Calculated results with some random noise added

Task: estimate the approximate HSE06 result for the Ca_Hf-Sn_Hf complex in m-HfO2 (remark: the host may rearrange around Ca_Hf–Sn_Hf(0); the host may rearrange around Ca_Hf(0)).
Answer: binding energy (positive if they attract) (Ca_Hf(0) + Sn_Hf(0) → Ca_Hf–Sn_Hf(0)) 0.34 eV